Surrogate-model predictions

surrogate r²SCAN+rVV10 predicts that BaMoO3(110) on NaTmS2(10-14) (remark: this method failed a lab check: work of separation) has a work of separation (WoS) of 0.9 J/m^2.
surrogate r²SCAN+rVV10 gives Ra(110) on ThN(100) a work of separation (WoS) of 0.7 J/m^2.
surrogate r²SCAN+rVV10 predicts that Os(0001) on La2O3(0001) (A-type sesquioxide structure) (remark: this method failed a lab check: a work of adhesion's change between two substrates) has an interfacial cleavage energy of 1.2 J/m^2.
surrogate r²SCAN+rVV10 gives MoSi2(001) on TaRu(111) a work of separation (WoS) of 4.7 J/m^2.
surrogate r²SCAN+rVV10 predicts that Li2S(111) on Ba3Nb2O8(0001) has a work of separation (WoS) of 0.7 J/m^2.
surrogate r²SCAN+rVV10 gives AuSn(10-10) on tetragonal MoO2(001) a work of separation (WoS) of 1.1 J/m^2.
surrogate r²SCAN+rVV10 gives Pm-3n Nb3Au(100) on Pm-3m Ba3SnO(110) a work of separation (WoS) of 1.5 J/m^2.
surrogate r²SCAN+rVV10 predicts that Pm-3m AuZn(111) on P63/mmc Hf(0001) has a work of separation (WoS) of 3.7 J/m^2.
surrogate r²SCAN+rVV10 predicts that Pmmn Ag3Sn(100) on Pm-3n V3Sb(111) has a work of separation (WoS) of 2.6 J/m^2.
surrogate r²SCAN+rVV10 predicts that Cr2AlC(0001) on ZnTe(111)A (remark: this method failed a lab check: work of separation) has a work of separation (WoS) of 2.1 J/m^2.
surrogate r²SCAN+rVV10 gives Imm2 Cu2SnTe3(010) on Pca21 ZrO2(100) (remark: this method failed a lab check: work of separation) a work of separation (WoS) of 0.3 J/m^2.
surrogate r²SCAN+rVV10 gives Ag(111) bonded to PdSi(111) (remark: this method has passed no lab check, and failed one on pairs that react) an interfacial cleavage energy of 2.1 J/m^2.